ML estimates for real and hypothetical materials (not calculations):

[ML-r2SCAN+rVV10 with HSE06 band edges] Te (10-10) (P3121)/Ba2ZrO4 (001) (I4/mmm): valence offset (film less substrate) = 1.87 eV
[ML-r2SCAN+rVV10 with HSE06 band edges] RbYS2 (0001) (R-3m)/MgSc2S4 (100) (Fd-3m): valence offset (film less substrate) = 1.94 eV
[ML-r2SCAN+rVV10 with HSE06 band edges] CdSe (0001)A (P63mc)/CrBr3 (0001) (R-3): valence offset (film less substrate) = 1.71 eV
[ML-r2SCAN+rVV10 with HSE06 band edges] Cu2O (110) (Pn-3m)/GaSb (100) (F-43m), fit 2: valence offset (film less substrate) = -1.05 eV
[ML-r2SCAN+rVV10 with HSE06 band edges] Pm-3m Ca3PN(110) on Pm-3m BaSnO3(110): valence offset (film less substrate) = 3.15 eV
[ML-r2SCAN+rVV10 with HSE06 band edges] Cmcm CaSO4(010) on Fddd Sc2Se3(001): valence offset (film less substrate) = -3.81 eV
[ML-r2SCAN+rVV10 with HSE06 band edges] Sr3BiN (110) (Pm-3m)/AgIn5Se8 (001) (P-42m): valence offset (film less substrate) = 1.38 eV
[ML-r2SCAN+rVV10 with HSE06 band edges] P4/mbm KAlF4(001) on P63/mmc MoTe2(0001): valence offset (film less substrate) = -3.15 eV
[ML-r2SCAN+rVV10 with HSE06 band edges] MgTe2 (110) (Pa-3)/LiAlGe (100) (F-43m): valence offset (film less substrate) = -1.07 eV
[ML-r2SCAN+rVV10 with HSE06 band edges] CaAl4O7 (100) (C2/c)/TaBO4 (110) (I41/amd): valence offset (film less substrate) = 1.02 eV
[ML-r2SCAN+rVV10 with HSE06 band edges] R-3m Sr2NBr(0001) on P3221 SiO2(10-11), fit 2: valence offset (film less substrate) = 4.47 eV
[ML-r2SCAN+rVV10 with HSE06 band edges] La2O3 (0001) (P-3m1)/SiB3 (100) (Imma): valence offset (film less substrate) = -2.36 eV
[ML-r2SCAN+rVV10 with HSE06 band edges] RbCl (110) (Fm-3m)/GaN (111)A (F-43m): valence offset (film less substrate) = -2.32 eV
[ML-r2SCAN+rVV10 with HSE06 band edges] PtS2 (0001) (P-3m1)/CuGaSe2 (110) (I-42d): valence offset (film less substrate) = -0.21 eV
[ML-r2SCAN+rVV10 with HSE06 band edges] Cs2PbCl6 (110) (Fm-3m)/CaF2 (111) (Fm-3m): valence offset (film less substrate) = 1.25 eV
[ML-r2SCAN+rVV10 with HSE06 band edges] Th3P4 (110) (I-43d)/SrSnO3 (010) (Pnma): valence offset (film less substrate) = 3.05 eV
[ML-r2SCAN+rVV10 with HSE06 band edges] Pbam Ca2SnO4(010) on P-1 CaGe2O5(10-1): valence offset (film less substrate) = 0.11 eV
[ML-r2SCAN+rVV10 with HSE06 band edges] GeS (100) (Pnma)/Ge (110) (Fd-3m): valence offset (film less substrate) = -0.88 eV
[ML-r2SCAN+rVV10 with HSE06 band edges] LiI (110) (Fm-3m)/Al2TiO5 (010) (Cmcm): valence offset (film less substrate) = 2.57 eV
[ML-r2SCAN+rVV10 with HSE06 band edges] GdInO3 (10-10) (P63cm)/MoO3 (100) (Pnma) (remark: 4f levels left out): valence offset (film less substrate) = 2.10 eV
[ML-r2SCAN+rVV10 with HSE06 band edges] InAs (111)A (F-43m)/Bi2S3 (100) (Pnma): valence offset (film less substrate) = 1.55 eV
[ML-r2SCAN+rVV10 with HSE06 band edges] MgF2 (100) (P42/mnm)/ZnO (0001)A (P63mc): valence offset (film less substrate) = -3.40 eV
[ML-r2SCAN+rVV10 with HSE06 band edges] CaS (100) (Fm-3m)/Ba3P14 (011) (P21/c): valence offset (film less substrate) = -0.03 eV
[ML-r2SCAN+rVV10 with HSE06 band edges] Zn2SiO4 (11-20) (R-3)/GeO2 (100) (P42/mnm): valence offset (film less substrate) = 0.39 eV